Ti-terminated 211 MAX-structured Ti2SnC (0001)–Ag (001) interface by ML-r2SCAN+rVV10 (remark: this method failed a lab check) -> work of separation (WoS) 3.3 J/m2
CrB-structured TaB (101)–Al (001) interface by ML-r2SCAN+rVV10 (remark: this method failed a lab check) -> work of separation (WoS) 3.3 J/m2
In2O3 (110) (bixbyite type)–CuZn (110) interface by ML-r2SCAN+rVV10 (remark: this method failed a lab check) -> work of separation (WoS) 1.5 J/m2
Pd(001) on Sn-ended Zr2SnC(0001) (211 MAX structure) by ML-r2SCAN+rVV10 (remark: this method failed a lab check) -> work of separation (WoS) 4.0 J/m2
C40-structured NbSi2 (11−21)–Rh (001) interface by ML-r2SCAN+rVV10 (remark: this method failed a lab check) -> work of separation (WoS) 5.2 J/m2
La(001) on Pd2Si(10−11) (Fe2P structure) by ML-r2SCAN+rVV10 (remark: this method failed a lab check) -> work of separation (WoS) 2.9 J/m2
Sn(100) on Nb2C(01−12) (anti-CdI2 structure) by ML-r2SCAN+rVV10 (remark: this method failed a lab check) -> work of separation (WoS) 2.8 J/m2
Pt(111) on SrVO3(110) (cubic perovskite structure) by ML-r2SCAN+rVV10 (remark: this method failed a lab check) -> work of separation (WoS) 1.2 J/m2
rhombohedral trifluoride-structured AlF3 (11−20)–NiAl (110) interface by ML-r2SCAN+rVV10 (remark: this method failed a lab check) -> work of separation (WoS) 0.3 J/m2
molybdenum disilicide-structured WSi2 (110)–Os (0001) interface by ML-r2SCAN+rVV10 (remark: this method failed a lab check) -> work of separation (WoS) 5.3 J/m2
Ir(001) on Mo-ended SrMoO3(001) (cubic perovskite structure) by ML-r2SCAN+rVV10 (remark: this method failed a lab check) -> work of separation (WoS) 3.2 J/m2
rock salt-structured HfN (110)–Zn (0001) interface by ML-r2SCAN+rVV10 (remark: this method failed a lab check) -> work of separation (WoS) 2.5 J/m2
Ga-terminated 211 MAX-structured Ti2GaC (0001)–Ag (001) interface by ML-r2SCAN+rVV10 (remark: this method failed a lab check) -> work of separation (WoS) 2.2 J/m2
Ga-terminated 211 MAX-structured Ti2GaC (0001)–Cr (110) interface by ML-r2SCAN+rVV10 (remark: this method failed a lab check) -> work of separation (WoS) 3.6 J/m2
MoSi-terminated A15-structured Mo3Si (001)–CuZn (110) interface by ML-r2SCAN+rVV10 (remark: this method failed a lab check) -> work of separation (WoS) 3.2 J/m2
HfO2 (001) (tetragonal zirconia type)–Fe (110) interface by ML-r2SCAN+rVV10 (remark: this method failed a lab check) -> work of separation (WoS) 1.8 J/m2